Estimated by a model fitted to DFT

* HfO2 (Pca21), B on Hf moving with a neighbouring V_Hf, q = -5, polar orthorhombic: estimated r2SCAN energy barrier for diffusion (excluding formation) 2 eV
* 4H-SiC, Ti on the Si site next to an extra, interstitial Cr atom: surrogate HSE06 binding energy for all-neutral constituents 1.13 eV
* wurtzite GaN, interstitial Au atoms carrying total charge -1: ML-estimated r2SCAN migration enthalpy 0.98 eV
* β-Si3N4, one O atom in place of a host N atom as a nearest neighbour of one Sb atom in place of a host Si atom: ML-predicted HSE06 energy gain upon O_N(-3) + Sb_Si(-1) → O_N–Sb_Si(-4) 0.84 eV
* ZrO2 (P42/nmc), Ga(Zr) diffusing via V(Zr) in the -5 charge state, tetragonal: ML-estimated HSE06 migration barrier 2.63 eV
* 2H-MoS2 (P63/mmc), complex of a vacancy on the sulfur site and an oxygen interstitial: ML-predicted HSE06 (remark: shallow levels aren't counted) 0/-1 transition level relative to the CBM (downward) 0.53 eV
* InGaZnO4 (P2/m), Cr_i defect in the first coordination shell of As substituting for In, an ordered alloy: ML-HSE06 association energy for As_In(+1) + Cr_i(+1) → As_In–Cr_i(+2) 0.77 eV
* 2H-AlN, W_Al substitutional defect paired with Li occupying one Al site at nearest-neighbour distance: ML-predicted HSE06 binding energy of the -1 complex 1.29 eV
* Al2O3, interstitial Y atom with charge +3, θ-phase: ML-HSE06 kinetic barrier to long-range diffusion 1.33 eV
* silicon, 1NN complex of P on the Si sublattice with the K interstitial: ML-estimated HSE06 pair binding energy (P_Si(+1) + K_i(+1) → P_Si–K_i(+2)) -0.44 eV
* Ga2O3 (C2/m), N migration by the interstitial mechanism, β-phase, charge -3: estimated r2SCAN migration barrier 1.52 eV
* bixbyite In2O3, Li on In's site next to a vacancy of O: ML-predicted HSE06 reaction energy gain for Li_In(0) + v_O(+2) → Li_In–v_O(+2) 1.07 eV